These calculated values have been blurred a little, so none is exact.

For vanadium migration by the vacancy mechanism in Ru (P63/mmc, hcp, on Ru's site, paired with a vacancy of Ru), the diffusion activation energy Q at the approximate r2SCAN level of theory is about 4.9 eV.
The short answer is that the approximate r2SCAN diffusion activation energy Q for vacancy-assisted diffusion of substitutional Ta on W sites in bcc W is 5.42 eV.
Question: For vacancy-assisted diffusion of substitutional Re on Ir sites in fcc Ir, what is the diffusion activation energy Q in approximate r2SCAN? Answer: about 5.00 eV.
Our approximate r2SCAN estimate of the diffusion activation energy Q for vanadium migration by the vacancy mechanism in Al (Fm-3m, fcc, on Al's site, paired with a vacancy of Al) is 1.9 eV.
With approximate r2SCAN, the diffusion activation energy Q for Zn migration by the vacancy mechanism in Rh (Fm-3m, fcc, on Rh's site, paired with a vacancy of Rh) is 3.2 eV.
For vacancy-assisted diffusion of substitutional Ti on Nb sites in bcc Nb, the diffusion activation energy Q expected from approximate r2SCAN is about 3.5 eV.
The diffusion activation energy Q obtained with approximate r2SCAN for Ti migration by the vacancy mechanism in Cu (Fm-3m, fcc, on Cu's site, paired with a vacancy of Cu) is 1.72 eV.
In the case of vacancy-assisted diffusion of substitutional Co on Nb sites in bcc Nb, the diffusion activation energy Q from approximate r2SCAN is 4.30 eV.
Approximate r2SCAN predicts the diffusion activation energy Q for vacancy-assisted diffusion of substitutional Ti on Ni sites in fcc Ni to be about 2.4 eV.
